Machine-learning estimates, not calculations

We ran surrogate HSE on Na on Hf's site next to interstitial Cu in monoclinic HfO2 (P21/c) (remark: shallow levels aren't counted) and found that its E_CBM - E(0/+) is 4.93 eV. When the Ga-Y pair (Ga_P–Y_In) in cubic indium phosphide (#216) is calculated with estimated HSE (remark: shallow levels aren't counted), the E(-/0) - E_VBM is 0.87 eV. When interstitial S diffusion in θ-alumina (#12) (charge state +2) is calculated with ML-r²SCAN, the migration barrier is 0.68 eV. When the Be-Mg pair (Be_Si–Mg_C) in 4H-silicon carbide is calculated with ML-predicted HSE, the pair binding energy (energy released on pairing) for (Be_Si–Mg_C)[2+] from Be_Si[0] + Mg_C[2+] is 3.58 eV. We ran surrogate HSE on Te on Ge's site next to interstitial Be in diamond-cubic Ge (Fd-3m) and found that its pair binding energy (energy released on pairing) for neutral pair from neutral constituents is 0.56 eV. We ran estimated HSE on Hf on Mo's site next to interstitial H in 2H-MoS2 (P63/mmc) and found that its pair binding energy (energy released on pairing) for (Hf_Mo–H_i)[-] from Hf_Mo[2-] + H_i[+] is 1.2 eV. We ran ML-HSE on Y on Al's site next to interstitial Na in wurtzite AlN (P63mc) and found that its pair binding energy (energy released on pairing) for (Y_Al–Na_i)[+] from Y_Al[0] + Na_i[+] is 0.19 eV. We ran ML-estimated HSE on the P-C pair (P_Si–C_i) in diamond cubic silicon and found that its pair binding energy (energy released on pairing) for (P_Si–C_i)[+] from P_Si[+] + C_i[0] is 0.42 eV. When the Zr-O pair (Zr_O–O_i) in ordered Hf0.5Zr0.5O2 (#7) (an ordered alloy) is calculated with ML-estimated HSE, the pair binding energy (energy released on pairing) for neutral pair from neutral constituents is 5.06 eV. When the In-Mg pair (In_Zn–Mg_Zn) in sphalerite zinc selenide is calculated with ML-predicted HSE, the pair binding energy (energy released on pairing) for (In_Zn–Mg_Zn)[+] from In_Zn[+] + Mg_Zn[0] is 0.05 eV. When the Br-K pair (Br_O–K_In) in bixbyite indium oxide (#206) is calculated with ML-predicted HSE (remark: shallow levels aren't counted), the E_CBM - E(+/2+) is 2.12 eV. We ran ML-HSE on the Sb-Zr pair (Sb_La–Zr_Al) in rhombohedral lanthanum aluminate (#167) (remark: shallow levels aren't counted) and found that its E(-/+) - E_VBM is 4.44 eV. We ran ML-HSE on the Hf-C pair (Hf_Mg–C_i) in magnesium oxide (#225) and found that its pair binding energy (energy released on pairing) for neutral pair from neutral constituents is 3.97 eV. When the W-Be pair (W_Ga–Be_i) in beta-gallium oxide (#12) is calculated with ML-predicted HSE, the pair binding energy (energy released on pairing) for (W_Ga–Be_i)[2+] from W_Ga[0] + Be_i[2+] is 0.13 eV. When the Lu-Y pair (Lu_La–Y_La) in hexagonal lanthanum oxide (#164) is calculated with ML-predicted HSE, the pair binding energy (energy released on pairing) for (Lu_La–Y_La)[-] from Lu_La[0] + Y_La[-] is 0.11 eV. When the Ge-Na pair (Ge_Ca–Na_i) in fluorite calcium fluoride is calculated with surrogate HSE, the pair binding energy (energy released on pairing) for (Ge_Ca–Na_i)[-] from Ge_Ca[2-] + Na_i[+] is 1.63 eV. We ran surrogate HSE on the Be-Ge pair (Be_Si–Ge_Si) in α-quartz silica (#154) and found that its pair binding energy (energy released on pairing) for neutral pair from neutral constituents is 0.27 eV. We ran surrogate HSE on the S-Ta pair (S_O–Ta_Zr) in m-zirconia and found that its pair binding energy (energy released on pairing) for (S_O–Ta_Zr)[7+] from S_O[6+] + Ta_Zr[+] is -1 eV. When Mg on Si's site next to Ta on Zr's site in ZrSiO4 (I41/amd) is calculated with surrogate HSE, the pair binding energy (energy released on pairing) for Fermi level in the middle of the gap is 1.05 eV. We ran ML-estimated r²SCAN on interstitial Mo diffusion in wurtzite zinc oxide (#186) (charge state +3) and found that its migration barrier is 1.21 eV. We ran surrogate HSE on Cd on W's site next to Na on W's site in 2H-WSe2 (P63/mmc) and found that its pair binding energy (energy released on pairing) for Fermi level at the conduction band minimum is -1.14 eV. When the Mg-Mn pair (Mg_Ga–Mn_Ga) in CuAu-I ordered In0.5Ga0.5As (#115) (an ordered alloy) is calculated with surrogate HSE (remark: shallow levels aren't counted), the E(2-/-) - E_VBM is 0.46 eV. When the Hf-K pair (Hf_Ga–K_Ga) in wurtzite gallium nitride (#186) is calculated with ML-estimated HSE, the pair binding energy (energy released on pairing) for (Hf_Ga–K_Ga)[+] from Hf_Ga[+] + K_Ga[0] is 0.37 eV. When interstitial C diffusion in ordered zinc-blende Si0.5Ge0.5 (#216) (charge state +2) is calculated with surrogate HSE, the migration barrier is 0.92 eV. When Al migration by the interstitial mechanism in ZnTe (F-43m) (zinc-blende, charge +1) is calculated with ML-predicted r²SCAN, the migration barrier is 0.99 eV. When the C-Ni pair (C_i–Ni_i) in rutile germanium dioxide is calculated with surrogate HSE, the pair binding energy (energy released on pairing) for Fermi level at the valence band maximum is -3.46 eV. We ran ML-estimated HSE on diffusion of Ga-site Ta via Ga vacancies in zinc-blende gallium antimonide (#216) (charge state -3) and found that its migration barrier is 2.03 eV.